Predictions of a model fitted to DFT for possibly hypothetical materials (not first-principles results)

amorphous Hf0.4Ga0.25Al0.18Ti0.17O1.78 by ML-r2SCAN with HSE06's shift (remark: a learned potential made the glass; this method failed a lab check) => estimated E_g (Tauc) 4.36 eV
amorphous Al0.54Ta0.46O1.96 by ML-r2SCAN with HSE06's shift (remark: a learned potential made the glass; this method failed a lab check) => estimated E_g (Tauc) 4.91 eV
amorphous W0.38Si0.33Zn0.29O2.09 by ML-r2SCAN with HSE06's shift (remark: a learned potential made the glass; this method failed a lab check) => estimated E_g (Tauc) 4.43 eV
amorphous La0.92Y0.08O1.5 by ML-r2SCAN with HSE06's shift (remark: a learned potential made the glass; this method failed a lab check) => estimated E_g (Tauc) 4.88 eV
amorphous Zr0.56Ti0.27Si0.17O2 by ML-r2SCAN with HSE06's shift (remark: a learned potential made the glass; this method failed a lab check) => estimated E_g (Tauc) 4.43 eV
amorphous Al89Nb11 oxide by ML-r2SCAN with HSE06's shift (remark: a learned potential made the glass; this method failed a lab check) => estimated E_g (Tauc) 4.50 eV
amorphous Al72Ga18In10 oxide by ML-r2SCAN with HSE06's shift (remark: a learned potential made the glass; this method failed a lab check) => estimated E_g (Tauc) 4.17 eV
amorphous germanium titanium oxynitride (Ti/(Ge+Ti) = 0.4, N/(N+O) = 0.05) by ML-r2SCAN with HSE06's shift (remark: a learned potential made the glass; this method failed a lab check) => estimated E_g (Tauc) 4.25 eV
amorphous Ag0.08Ge0.26As0.13S0.53 by ML-r2SCAN with HSE06's shift (remark: a learned potential made the glass; this method failed a lab check) => estimated E_g (Tauc) 1.58 eV
amorphous Ge0.46Te0.42Se0.12 by ML-r2SCAN with HSE06's shift (remark: a learned potential made the glass; this method failed a lab check) => estimated E_g (Tauc) 0.44 eV
amorphous aluminum zirconium barium oxynitride (Zr/(Al+Zr+Ba) = 0.3, Ba/(Al+Zr+Ba) = 0.14, N/(N+O) = 0.38) by ML-r2SCAN with HSE06's shift (remark: a learned potential made the glass; this method failed a lab check) => estimated E_g (Tauc) 3.70 eV
amorphous Si0.4As0.26Te0.34 by ML-r2SCAN with HSE06's shift (remark: a learned potential made the glass; this method failed a lab check) => estimated E_g (Tauc) 1.06 eV
amorphous Ge0.17Se0.34S0.49 by ML-r2SCAN with HSE06's shift (remark: a learned potential made the glass; this method failed a lab check) => estimated E_g (Tauc) 2.04 eV
amorphous La0.52Te0.48O1.74 by ML-r2SCAN with HSE06's shift (remark: a learned potential made the glass; this method failed a lab check) => estimated E_g (Tauc) 3.82 eV
amorphous Al0.53Hf0.35Si0.12O1.73 by ML-r2SCAN with HSE06's shift (remark: a learned potential made the glass; this method failed a lab check) => estimated E_g (Tauc) 5.90 eV
amorphous Nb0.42Ti0.34Ba0.24O1.97 by ML-r2SCAN with HSE06's shift (remark: a learned potential made the glass; this method failed a lab check) => estimated E_g (Tauc) 4.32 eV
amorphous Hf54Ta27Ge19 oxide by ML-r2SCAN with HSE06's shift (remark: a learned potential made the glass; this method failed a lab check) => estimated E_g (Tauc) 5.01 eV
amorphous Si0.65La0.17Sr0.13Ta0.05O1.81 by ML-r2SCAN with HSE06's shift (remark: a learned potential made the glass; this method failed a lab check) => estimated E_g (Tauc) 6.15 eV
amorphous Ge–Sb–S (50 at.% Ge, 10 at.% Sb and 40 at.% S) by ML-r2SCAN with HSE06's shift (remark: a learned potential made the glass; this method failed a lab check) => estimated E_g (Tauc) 0.59 eV
amorphous Si0.39Te0.3B0.24Zr0.07O1.88 by ML-r2SCAN with HSE06's shift (remark: a learned potential made the glass; this method failed a lab check) => estimated E_g (Tauc) 4.18 eV
amorphous Ge0.28Sb0.43Se0.29 by ML-r2SCAN with HSE06's shift (remark: a learned potential made the glass; this method failed a lab check) => estimated E_g (Tauc) 0.33 eV
amorphous Si68Al19Zr13 oxynitride with 5% N by ML-r2SCAN with HSE06's shift (remark: a learned potential made the glass; this method failed a lab check) => estimated E_g (Tauc) 5.42 eV
amorphous germanium hafnium oxynitride (Hf/(Ge+Hf) = 0.06, N/(N+O) = 0.5) by ML-r2SCAN with HSE06's shift (remark: a learned potential made the glass; this method failed a lab check) => estimated E_g (Tauc) 3.28 eV
amorphous Ta39Si28Hf21Al12 oxide by ML-r2SCAN with HSE06's shift (remark: a learned potential made the glass; this method failed a lab check) => estimated E_g (Tauc) 5.05 eV